| formula | functional | remark | electron barrier [eV] |
|---|---|---|---|
| NiSi on β-Ga2O3(-201) | ML-r²SCAN with HSE06 band edges | this method failed a lab check | 0.0 |
| HfMo2 on InGaAs2 (001) | ML-r²SCAN with HSE06 band edges | this method failed a lab check | -0.1 |
| Ca3Au on InAlAs2 (110) | ML-r²SCAN with HSE06 band edges | this method failed a lab check | 0.3 |
| LaPd5 on In2AsP (110) | ML-r²SCAN with HSE06 band edges | this method failed a lab check | 0.0 |
| CuSe2 on ZnO (0001) | ML-r²SCAN with HSE06 band edges | this method failed a lab check | -0.2 |
| PtSn on 3C-SiC (001) | ML-r²SCAN with HSE06 band edges | this method failed a lab check | 0.7 |
| VRh3 on diamond (110) | ML-r²SCAN with HSE06 band edges | this method failed a lab check | 4.3 |
| CuAl on Si(111) | ML-r²SCAN with HSE06 band edges | this method failed a lab check | 0.6 |